Properties predicted by machine learning for materials that may not exist (not first-principles results)

We ran ML-hybrid DFT (HSE06) on an iodine-for-tellurium substitution (I(Te)) in Zn4CdTe5 (I-4m2) (remark: further charges may be stable) and found that its transition level ε(0/−1) measured from the VBM is 2.02 eV.
We ran ML-r2SCAN with HSE06 band edges on a vacant boron site (Va(B)) in CuBTe2 (Pna21) (remark: further charges may be stable) and found that its transition level ε(0/−1) measured from the VBM is 0.07 eV.